Estimates for ideal, clean interfaces

ErMg(111)/La2Si2O7(001) stack; ML-estimated r²SCAN+rVV10 (remark: this method failed a lab check: work of separation); work of interfacial separation 2.07 J/m^2
Pt(001) on Y-ended YB2(0001) (aluminium diboride structure); ML-estimated r²SCAN+rVV10 (remark: this method has passed no lab check, and failed one on pairs that react); work of separation (WoS) 5.26 J/m^2
R3m CsGeI3(11-20) on Imma Zn2SnO4(010) [spinel (110)]; ML-estimated r²SCAN+rVV10; work of interfacial separation 0.49 J/m^2
Pm-3m HfRu(111) on P4/mmm CuAu(110); ML-estimated r²SCAN+rVV10; work of interfacial separation 3.61 J/m^2
Pmn21 Ag3PS4(100) on P-4m2 HgCdTe2(001) [zincblende (100)]; ML-estimated r²SCAN+rVV10; work of interfacial separation 0.54 J/m^2
YPd3(111)/Ru(0001) stack; ML-estimated r²SCAN+rVV10; work of interfacial separation 3.7 J/m^2
Nb2AlC(0001)/hexagonal GaN(10-10) stack; ML-estimated r²SCAN+rVV10 (remark: this method failed a lab check: work of separation); work of interfacial separation 3.82 J/m^2
Pnma SrY2O4(001) on I-42d CuBS2(101); ML-estimated r²SCAN+rVV10; work of interfacial separation 0.96 J/m^2
C2/m NbTe2(10-1) on P63/mmc Cd(0001); ML-estimated r²SCAN+rVV10; work of interfacial separation 0.45 J/m^2
P-3m1 Ta2C(0001) on P21/c Co2Al9(101); ML-estimated r²SCAN+rVV10; work of interfacial separation 4.48 J/m^2
AuZn(110)/HfH2(112) stack; ML-estimated r²SCAN+rVV10; work of interfacial separation 2.39 J/m^2
P-6m2 NbN(10-11) on R-3m NaInS2(10-11); ML-estimated r²SCAN+rVV10 (remark: this method failed a lab check: work of separation); work of interfacial separation 1.91 J/m^2
TiO(001)/Cu2CdGeS4(010) stack; ML-estimated r²SCAN+rVV10 (remark: this method failed a lab check: work of separation); work of interfacial separation 1.35 J/m^2
HfW2(110)/BP(110) stack; ML-estimated r²SCAN+rVV10 (remark: this method failed a lab check: work of separation); work of interfacial separation 4.29 J/m^2
P63/mmc LiO(10-12) on P42/mnm FeGa3(101); ML-estimated r²SCAN+rVV10; work of interfacial separation 3.22 J/m^2
Rh(001) on CoO-ended PtCoO2(01−11) (delafossite structure); ML-estimated r²SCAN+rVV10 (remark: this method has passed no lab check, and failed one on pairs that react); work of separation (WoS) 2.98 J/m^2